Cu3TaTe4 (P-43m), Gd on Cu's site | ML-DFT-HSE06 (remark: further charges may be stable; 4f levels left out) | trap level Et − Ev (0/+) 1.2 eV
rhombohedral In3GaO6 (R-3, rhombohedral), interstitial hydrogen | ML-DFT-HSE06 (remark: further charges may be stable) | trap level Et − Ev (0/+) 3.0 eV
Rh2O3(II)-type Ga2O3, chromium atom occupying a gallium lattice site | ML-DFT-HSE06 (remark: further charges may be stable) | trap level Et − Ev (0/+) 1.5 eV
In7AlSb8 (F-43m), Ge on In's site | ML-DFT-HSE06 (remark: further charges may be stable) | trap level Et − Ev (0/+) 0.6 eV
monoclinic PdGeO4 (C2/m, monoclinic), fluorine atom occupying an oxygen lattice site | ML-DFT-HSE06 (remark: further charges may be stable) | trap level Et − Ev (0/+) 1.9 eV
tetragonal Cd3BeTe4 (I-42m, tetragonal), tellurium-on-beryllium antisite defect | ML-DD-RSH-CAM (remark: further charges may be stable) | trap level Et − Ev (0/+) 0.6 eV
orthorhombic Mg2SiS4 (Pnma, orthorhombic), ruthenium atom occupying a magnesium lattice site | ML-DFT-HSE06 (remark: further charges may be stable) | trap level Et − Ev (0/+) 1.2 eV
NaBaBS3 (P21/c), Si on B's site | ML-r2SCAN with HSE06 band edges (remark: further charges may be stable) | trap level Et − Ev (0/+) 1.7 eV